Formula & Symmetry & Method & Ionization energy [eV] \\
\hline
rhombohedral Ra$_{3}$(AsO$_{4}$)$_{2}$ (0001) & R-3m & ML-r²SCAN & 4.64 \\
orthorhombic Ag$_{2}$SiS$_{3}$ (010) & C222 & ML-r²SCAN+rVV10 & 5.86 \\
tetragonal FeTaO$_{4}$ (100) & I4$_{1}$md & ML-r²SCAN & 7.28 \\
orthorhombic Eu(BH$_{4}$)$_{2}$ (102) & Pbcn & ML-r²SCAN & 3.42 \\
monoclinic OsAsSe (30-2) & P2$_{1}$/c & ML-r²SCAN+rVV10 & 5.09 \\
monoclinic BiPO$_{4}$ (100) & P2$_{1}$/m & ML-r²SCAN+D4 & 6.24 \\
monoclinic C$_{12}$H$_{8}$CuI$_{2}$N$_{2}$O$_{4}$ (001) & P2$_{1}$/c & ML-r²SCAN+rVV10 & 5.83 \\
tetragonal NbP$_{3}$O$_{10}$ (001) & I4/mmm & ML-r²SCAN+rVV10 & 8.78 \\
orthorhombic Li$_{2}$CdTiO$_{4}$ (010) & Pmn2$_{1}$ & ML-r²SCAN & 6.44 \\
orthorhombic AgYSc$_{2}$O$_{4}$ (010) & Pbcm & ML-r²SCAN+rVV10 & 4.07 \\
monoclinic YInMoSe$_{4}$S (110) & P2/c & ML-r²SCAN & 5.41 \\
orthorhombic BaCaMgAs$_{2}$ (110) & Cmc2$_{1}$ & ML-r²SCAN+rVV10 & 3.42 \\
(100) MgAgRbSiTe4 surface & Pc, No. 7 & ML-r²SCAN+rVV10 & 5.04 \\
orthorhombic CdZn$_{2}$Se$_{3}$ (010) & Imm2 & ML-r²SCAN & 6.00 \\
monoclinic BaFeCuSbO$_{6}$ (001) & P2$_{1}$/m & ML-r²SCAN & 3.92 \\
rhombohedral Ag$_{4}$Zn$_{3}$Te$_{5}$ (01-12) & R3m & ML-r²SCAN & 5.23 \\